Estimates for ideal, clean interfaces

{"compound": "Fm-3m LaSe(100) on Pm-3m YbHg(110)", "method": "estimated r²SCAN+rVV10", "work of separation W_sep [J/m^2]": 1.2}
{"compound": "Pnma Pd3B (001) on Pnma Bi2S3 (100)", "method": "estimated r²SCAN+rVV10", "remark": "this method failed a lab check: work of separation", "work of separation W_sep [J/m^2]": 1}